These calculated values have been blurred a little, so none is exact

At the approximate HSE06 level, the La_Hf-Zr_Hf pair in ferroelectric orthorhombic HfO2 (remark: the host may rearrange around La_Hf–Zr_Hf(+1); the host may rearrange around La_Hf–Zr_Hf(+2)) shows an energy of the +2/+1 transition above the valence band top of 0.76 eV.